Estimates from a network trained on simulations for possibly hypothetical materials:

ZrPt2Sn in Fm-3m; ML-r2SCAN; interband ε2 (3 eV): 11.9
Zr2CuSi in Pnma; ML-r2SCAN; interband ε2 (3 eV): 12.0
CaCo4Zn2Be in R-3m; ML-r2SCAN; interband ε2 (3 eV): 10.6
Sc3PtC in Pnma; ML-r2SCAN; interband ε2 (3 eV): 10.7
SrBi4 in Cmcm; ML-r2SCAN; interband ε2 (3 eV): 11.2
Ga3CuZn in Cmcm; ML-r2SCAN; interband ε2 (3 eV): 12.7
Ca2RhZn6 in P-3m1; ML-r2SCAN; interband ε2 (3 eV): 8.9
MnRh2B in Pmma; ML-r2SCAN; interband ε2 (3 eV): 14.7
Y5ZrN6 in C2/m; ML-r2SCAN; interband ε2 (3 eV): 4.04
Zr5C3Sb2 in R-3m; ML-r2SCAN; interband ε2 (3 eV): 10.9
CaPt3As in I4mm; ML-r2SCAN; interband ε2 (3 eV): 12.5
CoLiGe in P3m1; ML-r2SCAN; interband ε2 (3 eV): 8.8
Ba2Mg6RhZn in Fm-3m; ML-r2SCAN; interband ε2 (3 eV): 11.3
Sr2ZrAl in P4/mmm; ML-r2SCAN; interband ε2 (3 eV): 7.50
FeNi5Pt2W3S in R-3m; ML-r2SCAN; interband ε2 (3 eV): 21.2
Y12Hf6V5Zn2In9 in Amm2; ML-r2SCAN; interband ε2 (3 eV): 12.4
AlCdTe3 in Cmc21; ML-r²SCAN+rVV10; interband ε2 (3 eV): 4.26
Ca2Zn2Sn3 in Cmcm; ML-r2SCAN; interband ε2 (3 eV): 17.2
SrPd2Sn2 in P21/m; ML-r2SCAN; interband ε2 (3 eV): 4.67
CaEuAs3 in Cmmm; ML-r²SCAN+rVV10; interband ε2 (3 eV): 9.1
Mg4NiPo3 in P4/mmm; ML-r2SCAN; interband ε2 (3 eV): 14.2
HfZn2In in Pmma; ML-r2SCAN; interband ε2 (3 eV): 18.3
Ca2Ni2Ga3 in C2/m; ML-r2SCAN; interband ε2 (3 eV): 11.2
Sr2TaAlZnCu in I-4m2; ML-r2SCAN; interband ε2 (3 eV): 8.7
ErSc3AlZnAg2 in C2/m; ML-r2SCAN; interband ε2 (3 eV): 10.0
NbPt4Mg3 in P4/mmm; ML-r2SCAN; interband ε2 (3 eV): 11.9
Zr2Cu3NiAl2 in P3m1; ML-r2SCAN; interband ε2 (3 eV): 16.4
Ca2PdTi3 in P63/mmc; ML-r2SCAN; interband ε2 (3 eV): 9.2
Y2Pd3Ge4Si in P-4m2; ML-r2SCAN; interband ε2 (3 eV): 13.9
Nb2GeTi in P63/mmc; ML-r2SCAN; interband ε2 (3 eV): 18.2
Mg6Nb7Sn2W2 in Immm; ML-r2SCAN; interband ε2 (3 eV): 17.1
Er3RhSn in Fmmm; ML-r2SCAN; interband ε2 (3 eV): 12.3